Estimates from a network trained on simulations for known or invented materials (not calculations):

[ML-DFT (r2SCAN)] Mo₃Ta₂ amorphous alloy (remark: a learned potential made the glass): formation energy per atom (E_form) = 0.21 eV/atom
[ML-r²SCAN and r²SCAN+rVV10] Ag₃Al₂InSe₆ in P4̄m2, no. 115: low-frequency dielectric constant = 9.2